Output of a DFT surrogate for real and hypothetical materials (not calculations)

[ML-r²SCAN] crystalline vanadium carbide electrode on hafnium oxide (remark: a learned potential made the glass): work of separation with slabs frozen at the interface geometry = 1.2 J/m^2
[ML-r2SCAN+rVV10] amorphous B56C44 (at.%, density 1.830 g/cm³) (remark: a learned potential made the glass): formation energy per atom = 0.4 eV per atom
[ML-r²SCAN] CaS2 (Pnnm), (130) surface: IP = 4.9 eV
[ML-r²SCAN] Y2MnCu3Ga4 (P-4m2): rigidity modulus = 46 GPa
[ML-r²SCAN] Mg5Te3Se2 (I-4m2, No. 119), (001) surface: surface energy per unit area = 0.6 J/m^2
[ML-RPBE] NbRu6In5 (Immm), (001) surface: RPBE adsorption energy of Cl = -0.8 eV
[ML-r²SCAN] Ca6Ni5Pt intermetallic (Cmmm, No. 65): Drude plasma frequency = 3.2 eV
[ML-r²SCAN] a-SiO2/a-HfO2 interface with Tm–Al oxide interlayer (cation ratio 75:25) (remark: a learned potential made the glass; this method failed a lab check; the HfO2 is largely crystalline): gate threshold voltage shift = -0.18 V
[ML-r²SCAN] amorphous Al85Si15 oxynitride with 35% N (remark: a learned potential made the glass): formation energy per atom = -2.4 eV per atom
[ML-r2SCAN+rVV10] amorphous Si58Co26La16 oxide (remark: a learned potential made the glass): mass density = 3.7 g/cm3
[ML-r2SCAN, quasi-harmonic to first order] iron nickel silver boride (Fe4Ni8Ag3B9) (Immm, No. 71): direction-averaged linear expansion coefficient α_L(300 K) computed with the r2SCAN functional = 11 ×10⁻⁶ K⁻¹
[ML-r2SCAN+rVV10] amorphous Si0.66Ba0.25B0.09O1.58N0.08 (remark: a learned potential made the glass): mass density = 3.3 g/cm3